Surrogate-model predictions

tetragonal MoSi2(101) on tetragonal SrGa4(103); ML-r2SCAN+rVV10; W_sep 2.03 J m-2
orthorhombic Ru5Si3(010) on cubic NdN(100); ML-r2SCAN+rVV10 (remark: this method failed a lab check: work of separation); W_sep 2.45 J m-2
cubic PdCu3(110) on tetragonal Zr3Si(100); ML-r2SCAN+rVV10; W_sep 4.05 J m-2
tetragonal SrGa4(112) on cubic Co(100); ML-r2SCAN+rVV10; W_sep 2.71 J m-2
cubic Nb(110) on tetragonal TiAlN2(001) [rock salt (100)]; ML-r2SCAN+rVV10; W_sep 3.18 J m-2
monoclinic Nb2Se(001) on tetragonal Mo2B(101); ML-r2SCAN+rVV10; W_sep 2.41 J m-2
cubic Nb3Sn(100) on rhombohedral Ti5Al2C3(0001); ML-r2SCAN+rVV10; W_sep 3.92 J m-2
cubic VTc(111) on trigonal BaMg2Sb2(0001); ML-r2SCAN+rVV10 (remark: this method failed a lab check: work of separation); W_sep 2.31 J m-2
P4/nmm ZrSiS(001) on Pm-3m LaZn(100); ML-r2SCAN+rVV10; W_sep 1.75 J m-2
monoclinic Ta2Se3(10-1) on hexagonal Nb3Se4(10-10); ML-r2SCAN+rVV10; W_sep 1.46 J m-2
P-3m1 TiSe2(0001) on Fdd2 Ag2O3(010); ML-r2SCAN+rVV10 (remark: this method failed a lab check: work of separation); W_sep 0.79 J m-2
hexagonal Tm(10-10) on cubic LuRh2(111); ML-r2SCAN+rVV10; W_sep 4 J m-2